Rough figures, taken from calculations and perturbed at random.

With exchange and correlation described by approximate DFT (r2SCAN), the ΔE_seg (GaP bulk → interface) for F as an interstitial at the interface of GaP on Si(001) (0.84×10¹⁴ per cm²) is about -0.23 eV.
According to approximate DFT (r2SCAN), the lowest energy found at a separation of 4.37 Å relative to the nearest-neighbor pair (charge state +2) for the Si_Al-Hf_Al associate in wurtzite AlN (P63mc, hexagonal) equals -0.13 eV.
The approximate r2SCAN+rVV10 with HSE06 band edges value of the conduction band step from InP to GeTe for a GeTe(11-20) [R3m]/InP(100) [F-43m] heterostructure is 0.25 eV.
Using approximate hybrid DFT (HSE06), we find that the partition energy ΔE_part (in Ge relative to in Si) for Sb in place of Ge or Si at the interface of Ge on Si(111) (1.95×10¹⁴ per cm²) is about 0.33 eV.
The predicted energy difference ΔE for N-site substitution in the first In0.25Ga0.75N atomic layer, measured from the main interface site for substitutional C on the N site at the In0.25Ga0.75N/GaN(0001) interface (2.85 × 10¹⁴ atoms per square centimeter), using approximate DFT (r2SCAN), is 0.0 eV.
According to approximate PBE0, the (+2/+1) level relative to the valence band maximum for V_La in rhombohedral perovskite AlLaO3 equals about 0.13 eV.
System: Sc in place of Al or In at the interface of In0.5Al0.5As on InP(001) (1.43×10¹⁴ per cm²); functional: approximate hybrid DFT (HSE06); partition energy E_part (in In0.5Al0.5As − in InP): 0.19 eV.
Approximate PBE0 association energy (positive if bound) for (Ti_Hf-H_i)• formed from Ti_Hf× + H_i• for the H_i-Ti_Hf associate in baddeleyite-type HfO2: 0.4 eV.
Our approximate r2SCAN+rVV10 estimate of the separation work for Re(0001) on Nb2C(0001) (anti-CdI2 structure) is about 5.38 J m-2.
Question: For the N_O-La_Hf associate in monoclinic ordered Hf0.5Zr0.5O2 (Pc, monoclinic, alloy in an ordered configuration), what is the lowest energy found at a separation of 4.6 Å relative to the nearest-neighbor pair (charge state -2) in approximate DFT (r2SCAN)? Answer: about 0.09 eV.
The association energy (positive if bound) for neutral defects that approximate hybrid DFT (HSE06) assigns to the V_Ge-Sb_Ge associate in alpha-Ge is about 1.77 eV.
For the association energy (positive if bound) for neutral defects of the F_O-F_O associate in β-Ga2O3, approximate hybrid DFT (HSE06) yields about -0.6 eV.
In approximate hybrid DFT (HSE06), the (0/-2) level's depth below the conduction band minimum associated with the H_i-N_Te associate in cubic ZnTe (remark: the host may rearrange around N_Te–H_i(-2)) is about 0.77 eV.
At the approximate DFT (r2SCAN) level, the free energy of grain boundary segregation for boron in hexagonal close-packed cobalt at 500 K is -1.15 eV.
The grain boundary segregation energy per defect obtained with approximate DFT (r2SCAN) for a Σ27(115) cobalt grain boundary with phosphorus replacing the host atom at the crowded site is -0.95 eV.
We report the approximate DFT (r2SCAN) free energy of grain boundary segregation for P in Pt at 800 K as about -1.3 eV.
